Neural-network predictions

When CaAlBO4 (space group P21) is calculated with ML-r²SCAN, the electron mass parallel to the c-axis is 0.54 m_e.